Machine-learning estimates for possibly hypothetical materials (not calculations):

With ML-r²SCANh, we obtain for SrLaAlGeO₆ [No. 216] a high-frequency dielectric constant of 3.94.
Calculations on In0.6875Al0.0625Ga0.25As/MgSe on CdS0.375Se0.625(001) with ML-HSE06 + SOC (remark: this method failed a lab check) yield a VBO (In₀.₆₈₇₅Al₀.₀₆₂₅Ga₀.₂₅As relative to MgSe) of 1.74 eV.